Estimates, from a fitted model

# ML-estimated Hill shear modulus [GPa]; ML-estimated Young modulus [GPa]; ML-estimated melting point T_m [K]; ML-estimated Debye temperature [kelvins]; ML-estimated thermal conductivity [W/(m K)]
MnSi₄ is 118 280 1364 734 11
MnNO₁₂Y₅ is 63 164 1933 486 2.0
TaCoSi (space group Pnma) is 138 346 2226 480 9
Gd₂P₅ is 42.9 104 1588 327 2.6
Zr₆CoSbIn₄ is 57 148 1709 281 7.2
ZnCoZr₂Sb₂ is 66 172 1628 337 12
Sb₅Rh₆ (space group C2/c) is 58 156 1464 271 7.8
NdGa6Fe6 is 62 161 1398 375 8.0
Mg0.08Mn0.92Cr2O4 is 71 181 2325 564 7.8
Ge₅S₆ is 17.2 41.2 800 249 2.0
DyHO₂ is 52 132 1672 395 3.4
Ca15B2Mo5P25 is 35.5 88 1540 364 2.4
Er0.2Ho0.8Sb is 40.3 97 2361 235 12
Ca₂Ga₆O₂₉Tl₄Zr₆ is 66 176 1715 442 1.9
In₀.₂Ga₀.₅As₀.₅P₀.₈ is 35.6 90 1067 311 3.4
Tl₂FeF₄ (space group I4/mmm) is 14.9 37.7 841 196 1.0
MgFe₂Bi₂F₁₄ is 24.9 60 867 302 1.5
Ga₀.₆In₀.₄Sb is 27.6 68 838 236 7.0
Co₀.₆Mn₀.₄ is 77 201 1616 437 35
Lu4P6O21 is 49.7 125 1705 444 4.9
Er₂Al₈Fe is 67 163 1552 445 23
Sr₂YbSbO₆ is 68 179 2378 426 3.2
Yb₂Dy₃Co₃Se₉S₃ is 29.3 76 1436 219 1.2
Zr2FeC is 70 182 1964 400 13